Output of a DFT surrogate for possibly hypothetical materials (not simulated directly):

According to ML-r2SCAN+U, LuZnO2 (R-3m) has an effective mass of conduction electrons within the a–b plane of 0.5 mₑ.

At the ML-r2SCAN+U level, MnSrGe$_2$O$_6$ (R3) shows an effective mass of conduction electrons within the a–b plane of 0.3 mₑ.

At the ML-r²SCAN level, TaHfInO$_6$ (P$\bar{3}$1c) shows an effective mass of conduction electrons within the a–b plane of 0.7 mₑ.

According to ML-r2SCAN+U, FeBiY$_2$O$_6$ (R$\bar{3}$) has an effective mass of conduction electrons within the a–b plane of 10 mₑ.

At the ML-r²SCAN level, ZrSc$_3$Ag$_3$Se$_8$ (R$\bar{3}$m) shows an effective mass of conduction electrons within the a–b plane of 0.9 mₑ.

According to ML-r²SCAN, VCaLi$_3$S$_3$ (R$\bar{3}$) has an effective mass of conduction electrons within the a–b plane of 1.7 mₑ.

At the ML-r2SCAN+rVV10 level, AgRbAt$_2$ (P3m1) shows an effective mass of conduction electrons within the a–b plane of 0.19 mₑ.

At the ML-r²SCAN level, ZrMgBi$_2$O$_6$ (P4mm) shows an effective mass of conduction electrons within the a–b plane of 0.3 mₑ.